Surrogate-model predictions

Lu on Hf's site next to P on O's site in baddeleyite-type HfO2 was studied in surrogate HSE06, where its binding energy with pair and constituents neutral equals 2.57 eV. Within surrogate HSE06, Be on the Al sublattice paired with the Mg_Al substitutional defect at nearest-neighbour distance in α-Al2O3 is found to have an association energy for Be_Al(+1) + Mg_Al(-1) → Be_Al–Mg_Al(0) of 0.75 eV. The nearest-neighbour configuration of the Ti-on-Si substitution and substitutional I on the Si site in 4H-SiC was studied in surrogate HSE06, where its energy lowering upon pairing, I_Si(-1) + Ti_Si(-1) → I_Si–Ti_Si(-2) equals 0.41 eV. Fe occupying one Ga site immediately neighbouring Na substituting for Ga in wurtzite GaN was studied in ML-HSE06, where its binding energy (positive if they attract) (Fe_Ga(0) + Na_Ga(-2) → Fe_Ga–Na_Ga(-2)) equals 0.13 eV. Within ML-predicted HSE06, the I-on-O substitution as a nearest neighbour of S at a site normally held by O in β-Ga2O3 is found to have an energy lowering upon pairing, I_O(+1) + S_O(0) → I_O–S_O(+1) of 0.15 eV.